Rough figures, taken from calculations and perturbed at random

approximate HSE06 hybrid DFT predicts that a Sc-for-Si substitution paired with a P-for-Si substitution (Sc_Si–P_Si) in 4H-carborundum has a binding energy of the complex (energy cost of separating the pair) for P_Si⁺ + Sc_Si⁰ ⇌ (P_Si–Sc_Si)⁺ of 0.27 eV.
approximate HSE06 hybrid DFT gives a substitutional Sn atom paired with a substitutional As atom (Sn_C–As_C) in diamond (carbon) (remark: As_C–Sn_C(0) may not be converged) a binding energy of the complex (energy cost of separating the pair) for As_C⁰ + Sn_C⁰ ⇌ (As_C–Sn_C)⁰ of -2.17 eV.
approximate HSE06 hybrid DFT predicts that an O-for-N substitution paired with a Mn-for-Ga substitution (O_N–Mn_Ga) in wurtzite gallium mononitride (space group P63mc, No. 186) has a binding energy of the complex (energy cost of separating the pair) for Mn_Ga⁰ + O_N⁺ ⇌ (Mn_Ga–O_N)⁺ of 0.49 eV.
approximate HSE06 hybrid DFT gives a vacancy of O next to a vacancy of O in HfO2 (space group Pca21) a binding energy of the complex (energy cost of separating the pair) for V_O⁻ + V_O⁻ ⇌ (V_O–V_O)²⁻ of -0.04 eV.
approximate HSE06 hybrid DFT gives Be on B's site next to C on B's site in h-BN (space group P63/mmc) a binding energy of the complex (energy cost of separating the pair) for Fermi energy at the conduction band edge of -0.3 eV.
approximate HSE06 hybrid DFT predicts that a Sc-for-Hf substitution paired with a Mg-for-Hf substitution (Sc_Hf–Mg_Hf) in hafnium zirconate (HfZrO4) (space group Pc, No. 7) (an ordered alloy) (remark: the host may rearrange around Mg_Hf–Sc_Hf(0); the host may rearrange around Mg_Hf(0)) has a binding energy of the complex (energy cost of separating the pair) for neutral pair from neutral constituents of 1.37 eV.
approximate HSE06 hybrid DFT predicts that a Zn-for-Ga substitution paired with a Zn-for-Ga substitution (Zn_Ga–Zn_Ga) in zincblende gallium monophosphide (space group F-43m, No. 216) has a binding energy of the complex (energy cost of separating the pair) for Zn_Ga⁻ + Zn_Ga⁻ ⇌ (Zn_Ga–Zn_Ga)²⁻ of -0.48 eV.
approximate HSE06 hybrid DFT predicts that the F interstitial paired with a F-for-O substitution (F_i–F_O) in alpha-quartz silicon(IV) oxide (space group P3221, No. 154) (remark: F_i can rearrange into a lower defect) has a binding energy of the complex (energy cost of separating the pair) for F_O⁺ + F_i⁻ ⇌ (F_O–F_i)⁰ of 2.79 eV.
approximate HSE06 hybrid DFT predicts that C on N's site next to a vacancy of N in wurtzite AlN (space group P63mc) has a binding energy of the complex (energy cost of separating the pair) for neutral pair from neutral constituents of 2.71 eV.
approximate HSE06 hybrid DFT gives a Sr-for-Zr substitution paired with a C-for-O substitution (Sr_Zr–C_O) in monoclinic zirconium(IV) oxide a binding energy of the complex (energy cost of separating the pair) for C_O⁺ + Sr_Zr²⁻ ⇌ (C_O–Sr_Zr)⁻ of 1.26 eV.
approximate HSE06 hybrid DFT predicts that a Mg-for-Al substitution paired with a C-for-O substitution (Mg_Al–C_O) in α-aluminum(III) oxide (remark: C_O–Mg_Al(-3) has rearranged away from the named sites) has a binding energy of the complex (energy cost of separating the pair) for C_O²⁻ + Mg_Al⁻ ⇌ (C_O–Mg_Al)³⁻ of -0.21 eV.
approximate HSE06 hybrid DFT predicts that a vacancy on the W sublattice paired with an O-for-Se substitution (V_W–O_Se) in 2H-tungsten(IV) selenide has a binding energy of the complex (energy cost of separating the pair) for O_Se⁰ + V_W²⁻ ⇌ (O_Se–V_W)²⁻ of 0.61 eV.